Estimates for ideal, clean interfaces

| Crystal | Functional | Interface separation energy [J/m²] |
|---|---|---|
| YN(100) [Fm-3m]/BaSe(100) [Fm-3m] stack | ML-r2SCAN+rVV10 | 0.54 |